Surrogate-model predictions

Calculations on a Fe_i interstitial paired with a H_i interstitial in monoclinic HfO2 (space group P21/c) with ML-predicted HSE06 (remark: shallow levels aren't counted) yield a transition level for +3/+2 relative to the VBM of 2.19 eV.